Surrogate-model predictions for real and hypothetical materials

formula; space group; system; functional; remark; result
MgCO₃·5H₂O; #2; hydrogen vacancy, growth conditions most conducive to defect formation; ML-r²SCAN with HSE06 band edges; further charges may be stable; E_form (EF at midgap) 0.75 eV
MgF2; P42/mnm; interstitial Li, in the growth that favours it most; ML-r²SCAN with HSE06 band edges; further charges may be stable; E_form (EF at midgap) -1.46 eV
germanium(IV) oxide (GeO₂); #136; substitutional arsenic impurity at the oxygen site, growth conditions most conducive to defect formation; ML-r²SCAN with HSE06 band edges; further charges may be stable; E_form (EF at midgap) 5.44 eV
Ca₂SnTe₄; #62; tin vacancy, growth conditions most conducive to defect formation; ML-r²SCAN+rVV10 with HSE06 band edges; further charges may be stable; E_form (EF at midgap) 2.17 eV
NaSe₂Sm; #166; iron at an interstitial site, growth conditions most conducive to defect formation; ML-r²SCAN+rVV10 with HSE06 band edges; further charges may be stable; E_form (EF at midgap) 1.61 eV
Ag2Sc2TiS6; P-31m; interstitial H, in the growth that favours it most; ML-r²SCAN with HSE06 band edges; further charges may be stable; E_form (EF at midgap) 1.12 eV
Al₄O₁₁Y₄; #1; substitutional copper impurity at the aluminum site; an ML model of the study of a defect (r²SCAN, against HSE06's band edges); further charges may be stable; defect formation energy at mid-gap under the most favorable growth conditions 1.67 eV
Ca₂Cl₂O₉Ti₄; #12; hydrogen at an interstitial site, growth conditions most conducive to defect formation; ML-r²SCAN with HSE06 band edges; further charges may be stable; E_form (EF at midgap) -0.19 eV
SnGeS2; Pm; In on Sn's site; an ML model of the study of a defect (r²SCAN+rVV10, against HSE06's band edges); further charges may be stable; defect formation energy at mid-gap under the most favorable growth conditions 0.39 eV
CaSc2HfTe6; C2/m; Hf on Te's site, in the growth that favours it most; ML-r²SCAN+rVV10 with HSE06 band edges; further charges may be stable; E_form (EF at midgap) 2.90 eV
Mo₂O₁₁P₂; #62; hydrogen at an interstitial site, growth conditions most conducive to defect formation; ML-r²SCAN with HSE06 band edges; further charges may be stable; E_form (EF at midgap) -0.28 eV
InLaTe₃Zn; #63; indium self-interstitial, growth conditions most conducive to defect formation; ML-r²SCAN with HSE06 band edges; further charges may be stable; E_form (EF at midgap) 0.91 eV
BaLa₂Te₄; #62; substitutional zinc impurity at the lanthanum site, growth conditions most conducive to defect formation; ML-r²SCAN+rVV10 with HSE06 band edges; further charges may be stable; E_form (EF at midgap) 1.35 eV
BiIn₉Se₃Te₆Zn₄; #5; hydrogen at an interstitial site; an ML model of the study of a defect (r²SCAN+rVV10, against HSE06's band edges); further charges may be stable; defect formation energy at mid-gap under the most favorable growth conditions 1.34 eV
NNbO₃Ti; #4; calcium at an interstitial site, growth conditions most conducive to defect formation; ML-r²SCAN with HSE06 band edges; further charges may be stable; E_form (EF at midgap) 3.00 eV
Ba₃NSb; #194; substitutional carbon impurity at the antimony site, growth conditions most conducive to defect formation; ML-r²SCAN+rVV10 with HSE06 band edges; further charges may be stable; E_form (EF at midgap) 3.58 eV
MgO₈Zn₇; #156; substitutional aluminum impurity at the magnesium site; an ML model of the study of a defect (r²SCAN, against HSE06's band edges); further charges may be stable; defect formation energy at mid-gap under the most favorable growth conditions -1.17 eV
Li₃NbSe₄; #31; niobium self-interstitial, growth conditions most conducive to defect formation; ML-r²SCAN with HSE06 band edges; further charges may be stable; E_form (EF at midgap) 2.60 eV
Ge₃Mg₂O₈; #186; germanium self-interstitial, growth conditions most conducive to defect formation; ML-r²SCAN with HSE06 band edges; further charges may be stable; E_form (EF at midgap) 1.11 eV
FK₅O₁₆Pr₄Si₄; #82; fluorine vacancy, growth conditions most conducive to defect formation; ML-r²SCAN with HSE06 band edges; further charges may be stable; E_form (EF at midgap) -0.69 eV
strontium tin oxide (SrSnO₃); #62; hydrogen at an interstitial site, growth conditions most conducive to defect formation; ML-r²SCAN with HSE06 band edges; further charges may be stable; E_form (EF at midgap) 0.06 eV
trirutile zinc tantalate; -; hydrogen at an interstitial site, growth conditions most conducive to defect formation; ML-r²SCAN with HSE06 band edges; further charges may be stable; E_form (EF at midgap) 0.08 eV
O₈SnTi₃; #71; substitutional aluminum impurity at the titanium site; an ML model of the study of a defect (r²SCAN, against HSE06's band edges); further charges may be stable; defect formation energy at mid-gap under the most favorable growth conditions 0.34 eV
As₂Ba₂Ge; #14; substitutional lanthanum impurity at the barium site; an ML model of the study of a defect (r²SCAN+rVV10, against HSE06's band edges); further charges may be stable; defect formation energy at mid-gap under the most favorable growth conditions 0.38 eV
BaO₄Sr₃; #221; substitutional nitrogen impurity at the oxygen site; an ML model of the study of a defect (r²SCAN, against HSE06's band edges); further charges may be stable; defect formation energy at mid-gap under the most favorable growth conditions 1.17 eV
orthorhombic inverse perovskite OSiSr₃; -; strontium vacancy; an ML model of the study of a defect (r²SCAN+rVV10, against HSE06's band edges); further charges may be stable; defect formation energy at mid-gap under the most favorable growth conditions 1.30 eV
Be₂SeTe; #122; substitutional fluorine impurity at the selenium site, growth conditions most conducive to defect formation; ML-r²SCAN with HSE06 band edges; further charges may be stable; E_form (EF at midgap) 2.26 eV
Ho₂OPoS₄Y₂; #71; hydrogen at an interstitial site, growth conditions most conducive to defect formation; ML-r²SCAN+rVV10 with HSE06 band edges; further charges may be stable; E_form (EF at midgap) 1.21 eV
orthorhombic bismuth orthotantalate; -; substitutional nitrogen impurity at the oxygen site, growth conditions most conducive to defect formation; ML-r²SCAN with HSE06 band edges; further charges may be stable; E_form (EF at midgap) 2.72 eV
Y2O2Se; P63/mmc; Zr on Y's site, in the growth that favours it most; ML-r²SCAN with HSE06 band edges; further charges may be stable; E_form (EF at midgap) -0.28 eV
BeO₂SSi; #186; substitutional hydrogen impurity at the sulfur site, growth conditions most conducive to defect formation; ML-r²SCAN with HSE06 band edges; further charges may be stable; E_form (EF at midgap) 2.26 eV
dibismuth trimolybdenum dodecaoxide (Bi₂Mo₃O₁₂); #14; substitutional strontium impurity at the bismuth site; an ML model of the study of a defect (r²SCAN, against HSE06's band edges); further charges may be stable; defect formation energy at mid-gap under the most favorable growth conditions 0.72 eV